# Properties predicted by machine learning (not calculations)

1. CaIn3Si2 (C2/m): ML-r2SCAN interband contribution to ε2 at 1.25 eV 36
2. Ga2Ge2La2Mg5 (C2/m): ML-r2SCAN solar absorptivity of the opaque material 45 %
3. CdCl5LiRb2 (Cmc2_1): ML-r2SCAN+rVV10 calculated density 3.3 g/cm³
4. Rb2TlBiF8 (I-4m2): ML-r2SCAN shifted to the HSE06 gap RI at 589 nm (polarization ⊥ c) 1.7